compound & theory & remark & electron barrier from the first layer into the second [eV] \\
\hline
Hg$_{0.5}$Cd$_{0.3125}$Mg$_{0.1875}$Se/Al$_{0.5}$Ga$_{0.5}$As$_{0.8125}$Sb$_{0.1875}$ heterojunction, coherently strained to (110)-oriented InP & ML-HSE06 + spin-orbit coupling & this method failed a lab check & 1.00 \\
Cd$_{0.4375}$Hg$_{0.5625}$Te/Cd$_{0.5}$Zn$_{0.5}$Te heterojunction, coherently strained to (001)-oriented Zn$_{0.375}$Cd$_{0.625}$Te & ML-HSE06 + spin-orbit coupling & this method failed a lab check & 0.88 \\
GaAs0.9375P0.0625/InP on Ge(110) & ML-HSE06 + spin-orbit coupling & this method failed a lab check & -0.14 \\
In0.9375Ga0.0625P/Hg0.5Zn0.5Se on InP(001) & ML-HSE06 + spin-orbit coupling & this method failed a lab check & -0.59 \\